Properties predicted by machine learning for real and hypothetical materials (not first-principles results).

When the half-Heusler NbFeSb(110)/hexagonal MoSe2(0001) heterointerface is calculated with ML-r2SCAN+rVV10 with HSE06 band edges, the valence-band edge of NbFeSb above that of MoSe2 is 0.4 eV. When the monoclinic Ga2O3(100)/orthorhombic Ca2SnO4(010) heterointerface is calculated with ML-r2SCAN+rVV10 with HSE06 band edges, the valence-band edge of Ga2O3 above that of Ca2SnO4 is -0.5 eV. We ran ML-r2SCAN+rVV10 with HSE06 band edges on the β-SiB3(110)/hexagonal InN(10-10) heterointerface, lattice match 2 and found that its valence-band edge of SiB3 above that of InN is 0.5 eV. When the δ-ZnCl2(100)/cubic antiperovskite Ca3PN(110) heterointerface is calculated with ML-r2SCAN+rVV10 with HSE06 band edges, the valence-band edge of ZnCl2 above that of Ca3PN is -4.1 eV. When the rhombohedral GaF3(0001)/rhombohedral InGaZnO4(11-20) heterointerface is calculated with ML-r2SCAN+rVV10 with HSE06 band edges, the valence-band edge of GaF3 above that of InGaZnO4 is -3.3 eV. We ran ML-r2SCAN+rVV10 with HSE06 band edges on the cubic BaO(100)/trigonal BaMg2P2(0001) heterointerface and found that its valence-band edge of BaO above that of BaMg2P2 is -1.9 eV. We ran ML-r2SCAN+rVV10 with HSE06 band edges on Fm-3m NaF(100) on Cmc21 Sr2Nb2O7(010), fit 2 and found that its valence-band edge of NaF above that of Sr2Nb2O7 is -1.7 eV. When the pyrochlore La2Zr2O7(110)/fergusonite GdNbO4(010) heterointerface is calculated with ML-r2SCAN+rVV10 with HSE06 band edges (remark: 4f levels left out), the valence-band edge of La2Zr2O7 above that of GdNbO4 is 0.7 eV. When the cubic SrTiO3(110)/orthorhombic KO(110) heterointerface is calculated with ML-r2SCAN+rVV10 with HSE06 band edges, the valence-band edge of SrTiO3 above that of KO is -1.2 eV. When the trigonal La2O2S(0001)/orthorhombic RuSb2(010) heterointerface is calculated with ML-r2SCAN+rVV10 with HSE06 band edges, the valence-band edge of La2O2S above that of RuSb2 is -1.4 eV. When R-3m CuGaO2(11-20) on Pm-3m BaZrO3(100), fit 2 is calculated with ML-r2SCAN+rVV10 with HSE06 band edges, the valence-band edge of CuGaO2 above that of BaZrO3 is 1.8 eV. We ran ML-r2SCAN+rVV10 with HSE06 band edges on the trigonal Pr2O2Se(0001)/orthorhombic SrGd2O4(100) heterointerface (remark: 4f levels left out) and found that its valence-band edge of Pr2O2Se above that of SrGd2O4 is 1.4 eV. When the cubic SrO(100)/cubic GaAs(111)A heterointerface, lattice match 2 is calculated with ML-r2SCAN+rVV10 with HSE06 band edges, the valence-band edge of SrO above that of GaAs is -3.0 eV. We ran ML-r2SCAN+rVV10 with HSE06 band edges on the trigonal MgAl2C2(10-11)/rhombohedral Ca2Pt3O8(0001) heterointerface and found that its valence-band edge of MgAl2C2 above that of Ca2Pt3O8 is 2.0 eV. When P42/mnm CoF2(100) on R-3m CuFeO2(01-12) is calculated with ML-r2SCAN+rVV10 with HSE06 band edges, the valence-band edge of CoF2 above that of CuFeO2 is -1.5 eV. When the trigonal CaCd2Sb2(01-11)/sillenite Bi12SiO20(110) heterointerface is calculated with ML-r2SCAN+rVV10 with HSE06 band edges, the valence-band edge of CaCd2Sb2 above that of Bi12SiO20 is 2.7 eV.